Surrogate-model predictions:

We ran ML-r2SCAN on tetragonal Ti$_{2}$Pt$_{2}$InSb (space group I-42d) and found that its stiffness coefficient c$_{44}$ is 66.8 GPa.
When tetragonal MgZr$_{3}$Zn$_{3}$Ni$_{9}$Sn$_{3}$ (space group I-4) is calculated with ML-r2SCAN, the DOS at the Fermi level is 0.572 per eV per atom.
When Al3Ga (space group Pm-3n) is calculated with ML-r2SCAN, the ZPVE is 35.5 meV/atom.
We ran ML-r2SCAN+rVV10 on monoclinic BaGeSiTe$_{4}$ (space group P2$_{1}$/m) and found that its E(VB) − E(VB−1) is 0.043 eV.
When monoclinic Li$_{4}$TeO$_{5}$ (space group C2/c) is calculated with ML-r2SCAN + SOC, the spin-splitting coefficient α for conduction electrons is 0.0000 eV Å.
We ran ML-r2SCAN on trigonal CdPdTeO$_{6}$ (space group P312) (at 300 K) and found that its upper cut-off frequency enclosing 90% of the integrated spectral thermal conductivity κ(ω) is 182 cm⁻¹.
We ran ML-r2SCAN+U and HSE06 on BaCr(TaO4)2 (space group P-4) and found that its total infrared absorption intensity is 15512 km/mol.
We ran ML-r2SCAN+rVV10 shifted to the HSE06 gap on monoclinic O$_{10}$H$_{8}$Br$_{2}$N$_{2}$Cu (space group Cc) and found that its ideal solar cell efficiency for a 0.5 μm thick absorber with direct absorption only is 0.0 %.